Surrogate-model predictions

When a nearest-neighbor pair of Sr replacing a Zn atom and substitutional C on the O sublattice in wurtzite ZnO is calculated with ML-HSE06, the association energy for C_O(-1) + Sr_Zn(0) → C_O–Sr_Zn(-1) is -0.1 eV.
We ran ML-predicted HSE06 on a complex of substitutional Mg on the Ge site and substitutional In on the Ge site at nearest-neighbour separation in rutile GeO2 and found that its fixed-charge binding energy for In_Ge(-1) + Mg_Ge(0) → In_Ge–Mg_Ge(-1) is 0.47 eV.
When a complex of S substituting for C and a single Ge atom replacing C at nearest-neighbour separation in 3C-SiC is calculated with estimated HSE06, the binding energy (positive if they attract) (Ge_C(0) + S_C(+2) → Ge_C–S_C(+2)) is -0.11 eV.
When a complex of C in place of one Al atom and substitutional Lu on the Al sublattice in α-Al2O3 is calculated with ML-HSE06, the charge-conserving binding energy for C_Al(-1) + Lu_Al(0) → C_Al–Lu_Al(-1) is 0.75 eV.